{"compound": "ordered Cs0.75K0.25Se", "space_group": "Immm", "system": "T = 300 K", "method": "ML-r²SCAN+rVV10", "four phonon percent of heat carrying phonons scattering": 16}
{"compound": "Ge2Al2Se3S", "space_group": "C2", "system": "at 300 K", "method": "ML-r²SCAN+rVV10", "four phonon percent of heat carrying phonons scattering": 8}
{"compound": "GaMoF6", "space_group": "R-3", "system": "T = 300 K", "method": "ML-r²SCAN+U", "four phonon percent of heat carrying phonons scattering": 8}
{"compound": "Sc3InGeS7", "space_group": "P63", "system": "at 300 K", "method": "ML-r2SCAN", "four phonon percent of heat carrying phonons scattering": 12}
{"compound": "CaRu2O6", "space_group": "R-3m", "system": "T = 300 K", "method": "ML-r2SCAN", "four phonon percent of heat carrying phonons scattering": 4.8}
{"compound": "Al2VSi2O8", "space_group": "P-3", "system": "T = 300 K", "method": "ML-r²SCAN+U", "four phonon percent of heat carrying phonons scattering": 6}
{"compound": "SrYBO4", "space_group": "P21/m", "system": "T = 300 K", "method": "ML-r2SCAN", "four phonon percent of heat carrying phonons scattering": 8}
{"compound": "Ba3GaRhO6", "space_group": "R-3c", "system": "T = 300 K", "method": "ML-r2SCAN", "four phonon percent of heat carrying phonons scattering": 7}
{"compound": "CsNa2Be6(BO3)5", "space_group": "C2", "system": "T = 300 K", "method": "ML-r2SCAN", "four phonon percent of heat carrying phonons scattering": 22}
{"compound": "Ca4NbN4", "space_group": "P-1", "system": "T = 300 K", "method": "ML-r2SCAN", "four phonon percent of heat carrying phonons scattering": 5.1}
{"compound": "Tm3GaTe6", "space_group": "Cmc21", "system": "at 300 K", "method": "ML-r2SCAN", "four phonon percent of heat carrying phonons scattering": 6}
{"compound": "Ba2MgP2", "space_group": "Immm", "system": "T = 300 K", "method": "ML-r²SCAN+rVV10", "four phonon percent of heat carrying phonons scattering": 7}